Approximate values from a learned model for possibly hypothetical materials (not calculations)

Crystal; Space group; System; Theory; Remark; Result
Sc6As2BrO3; C2/m; -; ML-HSE06; -; predicted bandgap energy 0.0 eV
Zn(0001)–Ta-terminated aluminium diboride-type TaB2(0001) interface; -; -; ML-r²SCAN+rVV10; this method failed a lab check; ideal work of separation 3.5 J m-2
interface of InxGa1−xSb (x = 0.1875) with AlxGa1−xSb (x = 0.6875), (110) orientation, at the in-plane lattice constant of Al0.75Ga0.25Sb; -; -; ML-HSE06 + spin-orbit coupling; this method failed a lab check; ΔEv (In0.1875Ga0.8125Sb relative to Al0.6875Ga0.3125Sb) 0.4 eV
amorphous Si57N33B10 at 2.763 g/cm³; -; -; ML-r²SCAN+rVV10; a learned potential made the glass; modulus of elasticity 183 GPa
Ti5Si4(100)/V2AlC(0001) stack; -; -; ML-r²SCAN+rVV10; this method failed a lab check; ideal work of separation 4.3 J m-2
TiTe2/1L-ZrNCl contact; -; -; ML-r²SCAN+rVV10 with HSE06 band edges; this method failed a lab check; Ec − EF at the interface 0.4 eV
amorphous SiO2/HfO2 gate stack with 75% Sr–25% Ga oxide dipole layer; -; -; ML-r2SCAN; "a learned potential made the glass; this method failed a lab check; the HfO2 is largely crystalline"; shift in threshold voltage -0.89 V
Li12Sb4S13; I-43m; (411) facet; ML-BEEF-vdW, on RPBE's structures; -; BEEF-vdW-computed energy of adsorption for OH 0.2 eV
LaPd3–α-Ga2O3(0001) interface; -; -; ML-r2SCAN; -; interface energy -0.6 J m-2
SrLa2ZnO5; I4/mcm; (101) surface, from the bulk band edges; ML-r2SCAN; -; VBM depth below vacuum 5.1 eV
amorphous Si0.88Al0.12OxNy (N/(N+O) = 0.29); -; -; an ML model of a learned potential; -; density (d) 2.6 g/cm³
amorphous Si0.97Y0.03O1.985; -; -; ML-r2SCAN; a learned potential made the glass; dielectric constant κ (static) 4.0
NiSr4O5; Immm; -; ML-r²SCAN+U; -; effective mass of electrons 1.9 mₑ
Cr(110)–calcium hexaboride-type YB6(111) interface; -; -; ML-r²SCAN+rVV10; this method failed a lab check; ideal work of separation 3.2 J m-2
C2H14F4O5SZr; P-1; -; ML-r²SCAN+rVV10; -; hole mass 18 mₑ
ordered In0.4Al0.6As; Imm2; -; ML-r²SCAN+rVV10; -; predicted bandgap energy 1.5 eV
Fe3Ti on amorphous Al2O3 with 2 O/nm² between them; -; -; ML-r2SCAN; "a learned potential made the glass; this method failed a lab check"; WF_eff 4.2 eV
Ag8PtLi2; Aea2; (100) facet; ML-r2SCAN; -; work function φ 4.0 eV
VNi2Ga on Si(111), with segregated Ge; -; -; ML-r²SCAN with HSE06 band edges; this method failed a lab check; Ec − EF at the interface 0.4 eV
CaZr4Ti2AlS; I212121; (121) surface; ML-r2SCAN; -; surface energy γ 1.5 J m-2
amorphous Ba6Sb16Se78; -; -; ML-r²SCAN with HSE06's shift; "a learned potential made the glass; this method failed a lab check"; predicted Tauc gap 1.3 eV
crystalline Ti3Pt/a-Al2O3, with 2 interfacial O atoms per nm²; -; -; ML-r2SCAN; "a learned potential made the glass; this method failed a lab check"; WF_eff 3.9 eV
NiTa; P4/mmm; (101) facet; ML-r2SCAN; -; work function φ 4.7 eV
ordered Hf0.5Zr0.5Si2N4; P-1; -; ML-r2SCAN; -; hole mass 2.1 mₑ
TiCu2Te4; Cmmm; -; ML-GW (G₀W₀@HSE06); -; predicted bandgap energy 0.1 eV
In5ZnY6; Cmmm; -; ML-r2SCAN; -; predicted bandgap energy 0.0 eV
interface of β-(AlxGa1−x)2O3 (x = 0.625) with β-AlScO3, (001) orientation, at the in-plane lattice constant of β-Al1.5In0.25Ga0.25O3; -; -; an ML model of a dielectric-dependent hybrid + spin-orbit coupling; this method failed a lab check; ΔEc (β-AlScO3 relative to β-Al1.25Ga0.75O3) 0.5 eV
NaSbO3/Na0.5Ag0.5TaO3 on Ba0.5Sr0.5Zr0.25Sn0.75O3(001); -; -; an ML model of a dielectric-dependent hybrid + spin-orbit coupling; this method failed a lab check; ΔEc (Na0.5Ag0.5TaO3 relative to NaSbO3) 1.6 eV
Ca2PdGa6; P-3m1; neutral Ga vacancy, Ga-rich; ML-r2SCAN; -; ΔEf 0.7 eV
WMnSrO6; F-43m; neutral vacant Sr site, Sr-rich; ML-r2SCAN; -; ΔEf 9.8 eV
amorphous Zr91Si9 oxynitride with 50% N; -; -; ML-r²SCAN+rVV10; a learned potential made the glass; formation energy -2.6 eV atom⁻¹
Cu2Ba3Cs2Sb2Se10; C2/m; -; ML-r²SCAN+rVV10; -; predicted bandgap energy 0.9 eV